Surrogate-model predictions

We ran ML-HSE06 on F on C's site next to Sr on Si's site in 4H-SiC and found that its charge-conserving binding energy for F_C(+1) + Sr_Si(-1) → F_C–Sr_Si(0) is 3.93 eV. When Mg on Al's site next to P on Al's site in θ-Al2O3 is calculated with ML-estimated HSE06, the defect-pair binding energy for Mg_Al(-1) + P_Al(-2) → Mg_Al–P_Al(-3) is -0.59 eV. When Ta substituting for Hf in the first coordination shell of the Na_Hf substitutional defect in monoclinic HfO2 is calculated with surrogate HSE06, the binding energy for E_F pinned at mid-gap is 0.92 eV. When Be at a site normally held by Hf directly beside a single Mg atom replacing Zr in HfZrO4 (Pc) (an ordered alloy) is calculated with ML-estimated HSE06, the binding energy for all-neutral constituents is 1.88 eV. We ran ML-predicted HSE06 on a nearest-neighbor pair of a Na atom at an interstitial site and a P_Si substitution in c-Si and found that its binding energy when E_F lies at the conduction band's bottom is 0.07 eV. When the 1NN complex of substitutional Al on the In site with a single La atom replacing In in InGaZnO4 (P2/m) (an ordered alloy) is calculated with ML-predicted HSE06, the pair binding energy for a Fermi level at the conduction band's bottom is 0.15 eV. When the nearest-neighbour pair of a vacancy left by a missing N atom and Si substituting for Ga in hexagonal GaN is calculated with estimated HSE06, the stabilization energy of the pair in Si_Ga(+1) + v_N(+3) → Si_Ga–v_N(+4) is -1.58 eV. When an In_Ga substitution next to a Ti atom occupying a Ga site in zinc-blende GaAs (F-43m) is calculated with ML-estimated HSE06, the binding energy of the complex formed via In_Ga(0) + Ti_Ga(0) → In_Ga–Ti_Ga(0) is 0.02 eV.